# Learned estimates of DFT results for known or invented materials (not first-principles results)

[ML-r²SCAN] Si₀.₄₇Mg₀.₃Ta₀.₂₃O₁.₈₁ glass (remark: a learned potential made the glass): formation energy = -2.93 eV/atom
[ML-r²SCAN] Mg₀.₆₄Y₀.₃₂Si₀.₀₄O₁.₂ glass (remark: a learned potential made the glass): formation energy = -3.09 eV/atom
[ML-r²SCAN+D3] S₀.₇₃As₀.₂₇ glass (remark: a learned potential made the glass): formation energy = 0.00 eV/atom
[ML-r²SCAN+D3] Te₀.₆₃Ga₀.₁₅Ge₀.₁₃As₀.₀₉ glass (remark: a learned potential made the glass): formation energy = -0.06 eV/atom
[ML-r²SCAN] silicon titanium lanthanum oxynitride glass (Si₀.₇₈Ti₀.₁₂La₀.₁O₁.₆₁₉N₀.₂₂₁) (remark: a learned potential made the glass): formation energy = -2.76 eV/atom
[ML-r²SCAN] silicon scandium oxynitride glass (Si₀.₈₅Sc₀.₁₅O₁.₆₇₆N₀.₁₆₆) (remark: a learned potential made the glass): formation energy = -2.80 eV/atom
[ML-r²SCAN+D3] Te₀.₅₅Si₀.₁₆Se₀.₁₅Sb₀.₁₄ glass (remark: a learned potential made the glass): formation energy = -0.05 eV/atom
[ML-r²SCAN] Ta₀.₅₅Si₀.₄₂La₀.₀₃O₂.₂₆ glass (remark: a learned potential made the glass): formation energy = -2.96 eV/atom
[ML-r²SCAN+D3] amorphous Ga27Te52As21 (remark: a learned potential made the glass): formation energy = -0.15 eV/atom
[ML-r²SCAN] amorphous Si61La25Ta14 oxide (remark: a learned potential made the glass): formation energy = -3.13 eV/atom
[ML-r²SCAN] Si₀.₅₈Al₀.₂₅Mg₀.₁₇O₁.₇ glass (remark: a learned potential made the glass): formation energy = -2.96 eV/atom
[ML-r²SCAN] silicon strontium oxynitride glass (Si₀.₈Sr₀.₂O₁.₁₃₇N₀.₄₄₂) (remark: a learned potential made the glass): formation energy = -2.42 eV/atom
[ML-r²SCAN] Si₀.₆Y₀.₃Sc₀.₁O₁.₈ glass (remark: a learned potential made the glass): formation energy = -3.26 eV/atom
[ML-r²SCAN+D3] amorphous Ge25Ga13Sb12Te42Se8 (remark: a learned potential made the glass): formation energy = -0.08 eV/atom
[ML-r²SCAN+D3] amorphous As11Ge3Se69S17 (remark: a learned potential made the glass): formation energy = 0.04 eV/atom
[ML-r²SCAN+D3] Te₀.₆₃Se₀.₁₄Ta₀.₁₃Ge₀.₁ glass (remark: a learned potential made the glass): formation energy = -0.13 eV/atom